# A fitted model's guesses for materials that may not exist (not first-principles results)

crystal & method & remark & valence band offset Ev(first layer) − Ev(second layer) [eV] \\
\hline
AlAs1−xPx (x = 0.125)/Si1−xGex (x = 0.15625) heterojunction on a (001) Si0.5Ge0.5 substrate & ML-HSE06 with spin–orbit coupling & this method failed a lab check & -0.5 \\
In0.3125Ga0.6875Sb/InAs on InAs(001) & ML-HSE06 with spin–orbit coupling & this method failed a lab check & 0.7 \\
InxAl1−xAs (x = 0.9375)/InP heterojunction on a (001) InAs0.5625Sb0.4375 substrate & ML-HSE06 with spin–orbit coupling & this method failed a lab check & 0.2 \\
Zn0.5Cd0.5S/GaAs on GaP0.3125Sb0.6875(001) & ML-HSE06 with spin–orbit coupling & this method failed a lab check & -1.4 \\
GaAs1−xSbx (x = 0.5)/CdS1−xSex (x = 0.1875) heterojunction on a (001) InAs substrate & ML-HSE06 with spin–orbit coupling & this method failed a lab check & 1.5 \\
AlSb/AlAs0.125Sb0.875 on Al0.875Ga0.125Sb(001) & ML-HSE06 with spin–orbit coupling & this method failed a lab check & 0.0 \\
HgxZn1−xSe (x = 0.3125)/In0.9375Ga0.0625As0.1875P0.8125 heterojunction on a (110) Ge substrate & ML-HSE06 with spin–orbit coupling & this method failed a lab check & -0.3 \\
Al0.875Ga0.125As0.75P0.25/Si heterojunction on a (001) Ge substrate & ML-HSE06 with spin–orbit coupling & this method failed a lab check & -0.5 \\
Si1−xGex (x = 0.46875)/Si1−xSnx (x = 0.03125) heterojunction on a (110) Ge substrate & ML-HSE06 with spin–orbit coupling & this method failed a lab check & 0.2 \\
In0.375Al0.625As0.3125Sb0.6875/InxGa1−xP (x = 0.375) heterojunction on a (001) InP substrate & ML-HSE06 with spin–orbit coupling & this method failed a lab check & 0.7 \\
In0.625Al0.375As/In0.4375Al0.5625P0.625Sb0.375 on In0.5625Ga0.4375As(001) & ML-HSE06 with spin–orbit coupling & this method failed a lab check & -0.2 \\
GaAs1−xSbx (x = 0.125)/Al0.0625Ga0.9375As0.4375P0.5625 heterojunction on a (001) AlAs substrate & ML-HSE06 with spin–orbit coupling & this method failed a lab check & 0.4 \\
Si1−xSnx (x = 0.125)/InxAl1−xP (x = 0.125) heterojunction on a (110) Si0.25Ge0.75 substrate & ML-HSE06 with spin–orbit coupling & this method failed a lab check & 1.0 \\
CdxMg1−xTe (x = 0.25)/Hg0.375Cd0.625Se0.5625Te0.4375 heterojunction on a (001) Zn0.1875Cd0.8125Te substrate & ML-HSE06 with spin–orbit coupling & this method failed a lab check & -0.4 \\
CdSe/ZnSe on ZnSe(110) & ML-HSE06 with spin–orbit coupling & this method failed a lab check & 0.4 \\
Al0.5625Ga0.4375As0.875Sb0.125/AlxGa1−xP (x = 0.3125) heterojunction on a (001) In0.0625Ga0.9375Sb substrate & ML-HSE06 with spin–orbit coupling & this method failed a lab check & 0.1 \\